Machine-learning estimates, not calculations

Crystal & Space group & System & Functional & Result \\
\hline
wurtzite AlN & P63mc & interstitial Cr next to interstitial Li & surrogate HSE06 & binding energy E$_b$ for ($\mathrm{Cr_{i}}$–$\mathrm{Li_{i}}$)$^{+}$ from $\mathrm{Cr_{i}}^{0}$ + $\mathrm{Li_{i}}^{+}$ (energy cost of separating the pair) 0.55 eV \\
α-BeO & - & $\mathrm{N_{i}}$-$\mathrm{Mg_{Be}}$ pair & ML-estimated HSE06 & binding energy E$_b$ for ($\mathrm{Mg_{Be}}$–$\mathrm{N_{i}}$)$^{3-}$ from $\mathrm{Mg_{Be}}^{0}$ + $\mathrm{N_{i}}^{3-}$ (energy cost of separating the pair) 0.9 eV \\
diamond-cubic Ge & Fd-3m & La on Ge's site next to interstitial C & estimated HSE06 & binding energy E$_b$ for p-type limit, E$_F$ = E$_v$ (energy cost of separating the pair) 1.04 eV \\
β-Ga2O3 & C2/m & Al on Ga's site next to interstitial Na & ML-estimated HSE06 & binding energy E$_b$ for ($\mathrm{Al_{Ga}}$–$\mathrm{Na_{i}}$)$^{+}$ from $\mathrm{Al_{Ga}}^{0}$ + $\mathrm{Na_{i}}^{+}$ (energy cost of separating the pair) 0.03 eV \\
c-BN & - & $\mathrm{Li_{i}}$-$\mathrm{In_{B}}$ pair & surrogate HSE06 & binding energy E$_b$ for neutral defects (energy cost of separating the pair) 0.9 eV \\
monoclinic ZrO2 & P21/c & Ag on Zr's site next to P on Zr's site & ML-estimated HSE06 & binding energy E$_b$ for ($\mathrm{Ag_{Zr}}$–$\mathrm{P_{Zr}}$)$^{2+}$ from $\mathrm{Ag_{Zr}}^{+}$ + $\mathrm{P_{Zr}}^{+}$ (energy cost of separating the pair) 0.8 eV \\
C & Fd-3m & $\mathrm{Cr_{i}}$-$\mathrm{As_{C}}$ pair & surrogate HSE06 & binding energy E$_b$ for ($\mathrm{As_{C}}$–$\mathrm{Cr_{i}}$)$^{2+}$ from $\mathrm{As_{C}}^{+}$ + $\mathrm{Cr_{i}}^{+}$ (energy cost of separating the pair) -0.63 eV \\
zinc blende InP & F-43m & $\mathrm{H_{i}}$-$\mathrm{Ga_{P}}$ pair & estimated HSE06 & binding energy E$_b$ for E$_F$ = E$_v$ + E$_g$/2 (energy cost of separating the pair) 0.96 eV \\
wurtzite ZnO & P6$_3$mc & $\mathrm{Sr_{Zn}}$-$\mathrm{Cl_{O}}$ pair & surrogate HSE06 & binding energy E$_b$ for p-type limit, E$_F$ = E$_v$ (energy cost of separating the pair) -0.06 eV \\
4H-SiC & - & $\mathrm{Zn_{C}}$-$\mathrm{Ga_{Si}}$ pair & estimated HSE06 & binding energy E$_b$ for p-type limit, E$_F$ = E$_v$ (energy cost of separating the pair) 1.46 eV \\
diamond cubic Si & - & $\mathrm{Fe_{i}}$-$\mathrm{Pd_{Si}}$ pair & ML-predicted HSE06 & binding energy E$_b$ for ($\mathrm{Pd_{Si}}$–$\mathrm{Fe_{i}}$)$^{-}$ from $\mathrm{Pd_{Si}}^{-}$ + $\mathrm{Fe_{i}}^{0}$ (energy cost of separating the pair) 0.88 eV \\
HfSiO$_4$ & I4$_1$/amd & $\mathrm{Sn_{Si}}$-$\mathrm{Si_{Hf}}$ pair & estimated HSE06 & binding energy E$_b$ for ($\mathrm{Si_{Hf}}$–$\mathrm{Sn_{Si}}$)$^{2+}$ from $\mathrm{Si_{Hf}}^{2+}$ + $\mathrm{Sn_{Si}}^{0}$ (energy cost of separating the pair) 0.74 eV \\
cubic CeO$_2$ & - & $\mathrm{P_{Ce}}$-$\mathrm{Lu_{Ce}}$ pair & ML-predicted HSE06 & binding energy E$_b$ for ($\mathrm{Lu_{Ce}}$–$\mathrm{P_{Ce}}$)$^{2+}$ from $\mathrm{Lu_{Ce}}^{+}$ + $\mathrm{P_{Ce}}^{+}$ (energy cost of separating the pair) 0.71 eV \\
hexagonal La2O3 & P-3m1 & Be on La's site next to interstitial H & estimated HSE06 & binding energy E$_b$ for ($\mathrm{Be_{La}}$–$\mathrm{H_{i}}$)$^{0}$ from $\mathrm{Be_{La}}^{-}$ + $\mathrm{H_{i}}^{+}$ (energy cost of separating the pair) 1.01 eV \\
CuAu-I ordered InGaAs$_2$ & - & $\mathrm{Cu_{i}}$-$\mathrm{Mg_{Ga}}$ pair, long-range-ordered alloy & ML-predicted HSE06 & binding energy E$_b$ for ($\mathrm{Mg_{Ga}}$–$\mathrm{Cu_{i}}$)$^{0}$ from $\mathrm{Mg_{Ga}}^{-}$ + $\mathrm{Cu_{i}}^{+}$ (energy cost of separating the pair) 0.44 eV \\
baddeleyite-type HfO$_2$ & - & $\mathrm{Mn_{i}}$-$\mathrm{Y_{Hf}}$ pair & ML-predicted HSE06 & binding energy E$_b$ for ($\mathrm{Y_{Hf}}$–$\mathrm{Mn_{i}}$)$^{2-}$ from $\mathrm{Y_{Hf}}^{-}$ + $\mathrm{Mn_{i}}^{-}$ (energy cost of separating the pair) -0.02 eV \\